Machine-learning estimates, not calculations

IrSi (101) with a CuAl (11-2) overlayer by ML-predicted r²SCAN+rVV10 -> work of separation 3.1 J/m²
InF₃ (01-12) with a Pt₂B (0001) overlayer by ML-predicted r²SCAN+rVV10 (remark: this method failed a lab check: work of separation) -> work of separation 1 J/m²
Ba₂NF (0001) with a PtGe (011) overlayer by ML-predicted r²SCAN+rVV10 (remark: this method failed a lab check: work of separation) -> work of separation 0.8 J/m²
YNi₂ (100) with a Be (10-11) overlayer by ML-predicted r²SCAN+rVV10 -> work of separation 3.5 J/m²